Rough figures, taken from calculations and perturbed at random

When C$_{\mathrm{O}}$–C$_{\mathrm{O}}$ in monoclinic hafnium oxide in P2$_1$/c is calculated with approximate HSE06 (remark: C_O–C_O(+8) may not be converged; the host may rearrange around C_O–C_O(+8); a level of C_O–C_O may be missing), the pairing energy (C$_{\mathrm{O}}^{+4}$ + C$_{\mathrm{O}}^{+4}$ → (C$_{\mathrm{O}}$–C$_{\mathrm{O}}$)$^{+8}$, > 0 is attractive) is -2.41 eV.